Fm-3m SnF3(100) on P21/c Ba3As14(010); ML-r2SCAN+rVV10 (remark: this method failed a lab check); interfacial work of separation 0.43 J/m2
film of InAs(110) on Sc2C(01-11); ML-r2SCAN+rVV10 (remark: this method failed a lab check); interfacial work of separation 1.71 J/m2
film of Mg2GeO4(111) on MgSiAs2(100); ML-r2SCAN+rVV10 (remark: this method failed a lab check); interfacial work of separation 2.37 J/m2
Fd-3m ScNi2(100) on P21/c La2SiO5(010); ML-r2SCAN+rVV10 (remark: this method failed a lab check); interfacial work of separation 1.56 J/m2
film of BaZrO3(100) on InPO4(011); ML-r2SCAN+rVV10 (remark: this method failed a lab check); interfacial work of separation 1.12 J/m2
film of Bi2Al4O9(100) on BaZnO2(10-12), fit 2; ML-r2SCAN+rVV10 (remark: this method failed a lab check); interfacial work of separation 1.32 J/m2
film of Hf5Te4(110) on Ni3Sn4(20-1), fit 2; ML-r2SCAN+rVV10 (remark: this method failed a lab check); interfacial work of separation 1.31 J/m2
film of CuAl(001) on Mo2B(001); ML-r2SCAN+rVV10 (remark: this method failed a lab check); interfacial work of separation 4.17 J/m2
film of ZnSiAs2(110) on ErNiSb(100); ML-r2SCAN+rVV10 (remark: this method failed a lab check); interfacial work of separation 1.39 J/m2
film of NbIr(101) on BaO2(001); ML-r2SCAN+rVV10 (remark: this method failed a lab check); interfacial work of separation 5.22 J/m2
film of LaRh2(111) on PrHg(111); ML-r2SCAN+rVV10 (remark: this method failed a lab check); interfacial work of separation 2.66 J/m2
film of Zr2Ni(110) on Bi2GeO5(100); ML-r2SCAN+rVV10 (remark: this method failed a lab check); interfacial work of separation 4.44 J/m2